# Approximate values from a learned model for real and hypothetical materials (not simulated directly)

When the Cr/Ge(110) contact is calculated with ML-r²SCAN with HSE06 band edges (remark: this method failed a lab check), the electron barrier is 0.46 eV.

We ran ML-r²SCAN with HSE06 band edges on FeGe on Si(001) (remark: this method failed a lab check) and found that its electron barrier is 0.47 eV.

When the Ga/diamond(110) contact is calculated with ML-r²SCAN with HSE06 band edges (remark: this method failed a lab check), the electron barrier is 4.32 eV.

We ran ML-r²SCAN with HSE06 band edges on the VPt<sub>3</sub>/InGaAs<sub>2</sub>(001) contact (remark: this method failed a lab check) and found that its electron barrier is 0.03 eV.

We ran ML-r²SCAN with HSE06 band edges on the Zr<sub>2</sub>Si/N-terminated diamond(001) contact (remark: this method failed a lab check) and found that its electron barrier is 3.47 eV.

We ran ML-r²SCAN with HSE06 band edges on the ScNiGa<sub>2</sub>/c-BN(110) contact (remark: this method failed a lab check) and found that its electron barrier is 2.83 eV.

We ran ML-r²SCAN with HSE06 band edges on the ZrGa<sub>2</sub>/H-terminated diamond(111) contact (remark: this method failed a lab check) and found that its electron barrier is 4.71 eV.

We ran ML-r²SCAN with HSE06 band edges on the YSb/H-terminated diamond(001) contact (remark: this method failed a lab check) and found that its electron barrier is 3.94 eV.